Estimated by a model fitted to DFT

surrogate HSE06 gives Y in place of one Ge atom beside Sn at a Ge site in alpha-quartz GeO2 (remark: shallow levels aren't counted) an energy of the 0/-1 transition below the conduction band bottom of 3.47 eV.
estimated HSE06 predicts that a vacant Ga site as a nearest neighbour of the Te-on-N substitution in wurtzite GaN (remark: shallow levels aren't counted) has a -1/-2 thermodynamic level below the CBM of 0.88 eV.
ML-HSE06 gives Nb on the Ga sublattice paired with the In_Ga substitutional defect at nearest-neighbour distance in β-Ga2O3 (remark: shallow levels aren't counted) a transition level below conduction band (+2/+1) of 1.39 eV.
surrogate HSE06 gives a nearest-neighbor pair of Ga at a B site and Cu on the B site in zinc-blende BAs (remark: shallow levels aren't counted) an energy of the -1/-2 transition below the conduction band bottom of 0.61 eV.
ML-HSE06 gives B at a site normally held by Ti with the Y-on-Ti substitution as its nearest neighbour in tetragonal SrTiO3 (remark: shallow levels aren't counted) a -1/-2 transition level relative to the CBM (downward) of 2.66 eV.
estimated HSE06 gives a single Ni interstitial and one Be atom in place of a host Zn atom side by side in zinc-blende ZnS (remark: shallow levels aren't counted) a transition level below conduction band (+1/0) of 1.91 eV.
ML-HSE06 predicts that a nearest-neighbor pair of a H_i interstitial and W on the Zr site in monoclinic ZrO2 (remark: shallow levels aren't counted) has a distance of the +1/0 level below the conduction band of 1.59 eV.
ML-predicted HSE06 predicts that Sb on W's site next to Ti on W's site in bulk 2H-WSe2 (remark: shallow levels aren't counted) has a -1/-2 thermodynamic level below the CBM of 0.84 eV.
ML-predicted HSE06 predicts that interstitial Cu adjacent to Sr at a site normally held by Hf in HfO2 (Pca21) (remark: shallow levels aren't counted) has a -1/-3 thermodynamic level below the CBM of 0.94 eV.
estimated HSE06 gives substitutional Bi on the Si sublattice paired with interstitial Na in diamond cubic Si (remark: shallow levels aren't counted) a +1/0 thermodynamic level below the CBM of 0.19 eV.
surrogate HSE06 gives the nearest-neighbour configuration of one B atom in place of a host Ga atom and the W_Ga substitutional defect in cubic GaAs (remark: shallow levels aren't counted) a +3/+2 thermodynamic level below the CBM of 1.2 eV.
estimated HSE06 predicts that the Ga_Si-Li_Si complex in β-Si3N4 (remark: shallow levels aren't counted) has a CBM-referenced depth of ε(-2/-3) of 3.32 eV.